orthorhombic HfNb3Ru4 (Pmmm) by ML-r2SCAN meta-GGA -> plasma frequency 4.69 eV
PdPtGe (Pnma) by ML-r2SCAN meta-GGA -> plasma frequency 3.85 eV
orthorhombic Nb5Ru6Sb (Immm) by ML-r2SCAN meta-GGA -> plasma frequency 2.93 eV
cubic LaInNiPd4Au (F-43m) by ML-r2SCAN meta-GGA -> plasma frequency 3.45 eV
tetragonal Cs4Rb4La4Co3Pd3 (I4/mmm) by ML-r2SCAN meta-GGA -> plasma frequency 1.52 eV
tetragonal Mg2MnRh3 (P4/mmm) by ML-r2SCAN meta-GGA -> plasma frequency 4.73 eV
Mg2HfN2 (P-3m1) by ML-r2SCAN meta-GGA -> r2SCAN plasma frequency 4.46 eV
Rh21Al2As6 (Fm-3m) by ML-r2SCAN meta-GGA -> plasma frequency 3.48 eV
monoclinic MgO11Ga (C2/m) by ML-r2SCAN meta-GGA -> plasma frequency 0.90 eV
TcPtAl (F-43m) by ML-r2SCAN meta-GGA -> plasma frequency 3.10 eV
Ti6Zn11Cu2Au11 (P3m1) by ML-r2SCAN meta-GGA -> plasma frequency 2.61 eV
Nb2Cr3Bi3Te2 (C2/m) by ML-r2SCAN meta-GGA -> plasma frequency 1.84 eV
orthorhombic HfScCo2Rh2 (Cmcm) by ML-r2SCAN meta-GGA -> plasma frequency 3.31 eV
orthorhombic Sc4NiZn3 (Fmmm) by ML-r2SCAN meta-GGA -> plasma frequency 3.88 eV
orthorhombic Sc2WC3 (Pbam) by ML-r2SCAN meta-GGA -> plasma frequency 2.98 eV
cubic PdAl2 (Fm-3m) by ML-r2SCAN meta-GGA -> plasma frequency 8.61 eV